Learned estimates of DFT results for real and hypothetical materials (not first-principles results)

- monolayer phosphorene on TaN(100): ML-r2SCAN+rVV10 with HSE06 band edges (remark: this method failed a lab check) electron barrier 0.4 eV
- Bi2AlZr4N2 (space group P63/mmc): ML-DFT-r2SCAN formation energy -1.0 eV per atom
- Sr2CuZnO2Po2 (space group P3m1): ML-DFT-r2SCAN (remark: without LO-TO splitting) highest zone-center phonon 537 cm⁻¹
- TiMnMg2O6 (space group P41): ML-r2SCAN+U and HSE06 electronic permittivity 4.8
- Zr-H-N glass (37 at.% H and 16 at.% N, balance Zr, 2.031 g/cc): ML-DFT-r2SCAN (remark: a learned potential made the glass) static dielectric constant 17
- AgAlSe2O8 (space group P-3): ML-DFT-r2SCAN predicted band gap 3.2 eV
- AlN (10-10) covered by Ru2Si: ML-r2SCAN with HSE06 band edges (remark: this method failed a lab check) electron barrier 2.7 eV
- Ca6N2S3 (space group R-3c): ML-DFT-HSE06 electronic permittivity 4.8
- Na2O (111) (Fm-3m)/ZnSiO3 (100) (C2/c) stack: ML-r2SCAN+rVV10 with HSE06 band edges valence offset (film less substrate) 1.6 eV
- Pt (001) on top of Ta2Si (112): ML-r2SCAN+rVV10 (remark: this method failed a lab check) work of separation 5.5 J/m²
- ZnRuFe(021) surface (space group Cmcm): ML-DFT-r2SCAN surface energy 2.0 J/m²
- Se-Si glass (45 at.% Si, balance Se): ML-r2SCAN+D3 (remark: a learned potential made the glass) formation energy -0.3 eV/atom